# Estimates from a network trained on simulations for known or invented materials (not first-principles results)

Calculations on amorphous B–Ge–La–O (27.9 at.% B, 6.6 at.% Ge, 4.3 at.% La and 61.3 at.% O) with ML-r2SCAN+rVV10 (remark: a learned potential made the glass) yield a formation energy E_f of -2.5 eV/atom.
Calculations on the (1 0 0) facet of strontium monoaluminate (SrAl2O4) [Pnma, #62] with ML-r2SCAN+rVV10 yield a surface formation energy of 1.4 J m⁻².
With ML-DD-RSH-CAM, we obtain for P on Zn's site in ZnSiP2 [I-42d] (remark: further charges may be stable) a (0/-) defect level above the top of the valence band of 1.6 eV.
Calculations on C10H12Br4N2Zn [C2/m, #12] with ML-r2SCAN+rVV10 yield an electron effective mass m* of 6 m₀.
With ML-r²SCAN, we obtain for amorphous SiO2/HfO2 with an oxide layer of 75% Cs and 25% Ga (remark: a learned potential made the glass; this method failed a lab check; the HfO2 is largely crystalline) a ΔVT of -1.75 V.
With ML-r2SCAN+U, we obtain for Cu2MnTi2O8 [C2/m] a shear modulus of elasticity of 60 GPa.
With ML-r2SCAN+rVV10 with HSE06 band edges, we obtain for MoTe2 monolayer supported on Zn(10-10) (remark: this method failed a lab check) a ΦBn of 0.6 eV.
With ML-r2SCAN+rVV10 with HSE06 band edges, we obtain for I4/mcm Mo5Si3(101) on Pnma GdAlO3(100) (remark: this method failed a lab check; 4f levels left out) a ΦBn of 2.7 eV.